Approximate values: calculated results with some random noise added.

Here the binding energy (positive if they attract) (Ga_Ge(-1) + Sn_Ge(0) → Ga_Ge–Sn_Ge(-1)) for substitutional gallium adjacent to substitutional tin in Ge-I is given by approximate DFT (r2SCAN) as about -0.36 eV.
Within approximate hybrid DFT (HSE06), the binding energy (positive if they attract) (v_Se(+2) + v_Zn(-2) → v_Se–v_Zn(0)) for a selenium–zinc divacancy in zinc blende ZnSe comes to about 2.28 eV.
Approximate PBE0 predicts the binding energy (positive if they attract) (C_O(+1) + Sr_Hf(-2) → C_O–Sr_Hf(-1)) for a carbon dopant on an oxygen site adjacent to a strontium dopant on a hafnium site in monoclinic HfO2 (#14) to be 0.8 eV.
System: an oxygen divacancy in cubic Cu2O (#224); functional: approximate hybrid DFT (HSE06); binding energy (positive if they attract) (Fermi level at mid-gap): -0.11 eV.
In approximate DFT (r2SCAN), the binding energy (positive if they attract) (Sb_Ge(+1) + Sb_Ge(+1) → Sb_Ge–Sb_Ge(+2)) associated with substitutional antimony adjacent to substitutional antimony in diamond-cubic Ge is about -0.3 eV.
The binding energy (positive if they attract) (O_N(+1) + Ti_Al(-1) → O_N–Ti_Al(0)) obtained with approximate hybrid DFT (HSE06) for an oxygen dopant on a nitrogen site adjacent to a titanium dopant on an aluminum site in 2H-AlN is about 1.16 eV.
For reference, the approximate hybrid DFT (HSE06) binding energy (positive if they attract) (In_Ga(0) + P_N(+1) + h⁺ → In_Ga–P_N(+2)) for an indium dopant on a gallium site adjacent to a phosphorus dopant on a nitrogen site in wurtzite GaN (#186) is about 0.03 eV.
Our approximate hybrid DFT (HSE06) estimate of the binding energy (positive if they attract) (Y_Hf(+1) + Y_Hf(+1) → Y_Hf–Y_Hf(+2)) for an yttrium dopant on a hafnium site adjacent to an yttrium dopant on a hafnium site in monoclinic ordered Hf0.5Zr0.5O2 (#7, an ordered alloy) (remark: the host may rearrange around Y_Hf–Y_Hf(+2); the host may rearrange around Y_Hf(+1)) is about -0.05 eV.
Entry for an yttrium dopant on a hafnium site adjacent to an yttrium dopant on a hafnium site in orthorhombic HfO2 (#29) (remark: the host may rearrange around Y_Hf–Y_Hf(+2); the host may rearrange around Y_Hf(+1)): approximate PBE0 binding energy (positive if they attract) (Y_Hf(+1) + Y_Hf(+1) → Y_Hf–Y_Hf(+2)) = about 0.3 eV.
Our approximate hybrid DFT (HSE06) estimate of the binding energy (positive if they attract) (Al_Si(0) + La_Hf(0) → Al_Si–La_Hf(0)) for Al on Si's site next to La on Hf's site in HfSiO4 (I41/amd) (remark: Al_Si–La_Hf can rearrange into a lower defect) is -0.07 eV.
The binding energy (positive if they attract) (Be_Al(-1) + Hf_Al(0) → Be_Al–Hf_Al(-1)) that approximate hybrid DFT (HSE06) assigns to a beryllium dopant on an aluminum site adjacent to a hafnium dopant on an aluminum site in wurtzite AlN is 0.3 eV.
The approximate hybrid DFT (HSE06) prediction for the binding energy (positive if they attract) (v_Sb(+1) + H_i(+1) → v_Sb–H_i(+2)) of the antimony vacancy adjacent to interstitial hydrogen in zinc blende GaSb (remark: v_Sb–H_i can rearrange into a lower defect; v_Sb can rearrange into a lower defect) is about 1.42 eV.
Approximate hybrid DFT (HSE06) puts the binding energy (positive if they attract) (Ba_Hf(-2) + In_Hf(-1) → Ba_Hf–In_Hf(-3)) for a barium dopant on a hafnium site adjacent to an indium dopant on a hafnium site in baddeleyite-type HfO2 at about -0.1 eV.
[approximate hybrid DFT (HSE06)] The binding energy (positive if they attract) (Fermi level at mid-gap) for a molybdenum dopant on an indium site adjacent to a tin dopant on an indium site in cubic In2O3 is about -0.7 eV.
The approximate DFT (r2SCAN) data give the binding energy (positive if they attract) (Lu_Hf(-1) + v_O(-1) → Lu_Hf–v_O(-2)) for Lu on Hf's site next to a vacancy of O in monoclinic HfO2 (P21/c) as -0.3 eV.
Within the approximate PBE0 approximation, the binding energy (positive if they attract) (N_O(-1) + Zr_Sc(+1) → N_O–Zr_Sc(0)) for a nitrogen dopant on an oxygen site adjacent to a zirconium dopant on a scandium site in bixbyite Sc2O3 takes the value about 0.56 eV.
Modelling an oxygen-on-nitrogen antisite defect adjacent to an oxygen-on-nitrogen antisite defect in sinoite (Si2N2O) with approximate hybrid DFT (HSE06), one finds that the binding energy (positive if they attract) (O_N(+1) + O_N(+1) → O_N–O_N(+2)) is -0.60 eV.
At the approximate hybrid DFT (HSE06) level, the binding energy (positive if they attract) (Mg_Al(0) + S_N(+1) → Mg_Al–S_N(+1)) for a magnesium dopant on an aluminum site adjacent to a sulfur dopant on a nitrogen site in wurtzite AlN is -0.13 eV.
